Estimates for ideal, clean interfaces

compound & method & remark & ideal work of separation [J m-2] \\
\hline
tetragonal SrHBr (001) on top of trirutile ZnSb2O6 (100) & ML-r2SCAN+rVV10 & - & 0.3 \\
TiC (001) with a Cu (111) overlayer & ML-r2SCAN+rVV10 & this method has passed no lab check, and failed one on pairs that react & 2.4 \\
hexagonal Ru (10-10) on top of cubic ZrB12 (100) & ML-r2SCAN+rVV10 & - & 4.7 \\
tetragonal Ta2Ni (211) on top of body-centered cubic Na (110) & ML-r2SCAN+rVV10 & - & 1.5 \\
hexagonal Hf3Al3C5 (0001) on top of rhombohedral RbErO2 (10-14) & ML-r2SCAN+rVV10 & this method failed a lab check: work of separation & 1.4 \\
cubic HoTe (100) on top of skutterudite CoSb3 (110) & ML-r2SCAN+rVV10 & this method failed a lab check: work of separation & 1.4 \\
P63/mmc Be(0001) on Fd-3m YPt2(111) & ML-r2SCAN+rVV10 & - & 3.7 \\
hexagonal Nb5N6 (10-10) on top of orthorhombic ZnGeN2 (010) & ML-r2SCAN+rVV10 & this method failed a lab check: work of separation & 3.2 \\
tetragonal SnO (001) on top of rhombohedral CuInO2 (11-20) & ML-r2SCAN+rVV10 & - & 0.6 \\
Im-3m Fe(110) on P4/mmm TiAlN2(110) [rock salt (100)] & ML-r2SCAN+rVV10 & - & 2.5 \\
trigonal La2O3 (01-11) on top of cubic CuCl (100) & ML-r2SCAN+rVV10 & - & 0.8 \\
R-3c Ni3C(10-14) on Fm-3m NdTe(100) & ML-r2SCAN+rVV10 & - & 2.5 \\
cubic AuZn (100) on top of monoclinic TaSb2 (20-1) & ML-r2SCAN+rVV10 & - & 1.6 \\
pyrochlore Bi2Ru2O7 (111) on top of rhombohedral Bi4Se3 (0001) & ML-r2SCAN+rVV10 & - & 0.7 \\
L12 ThRh3 (110) on top of hexagonal Ta2GaC (0001) & ML-r2SCAN+rVV10 & - & 5.6 \\
hexagonal YB2 (10-11) on top of rhombohedral SrCN2 (01-12) & ML-r2SCAN+rVV10 & this method failed a lab check: work of separation & 1.1 \\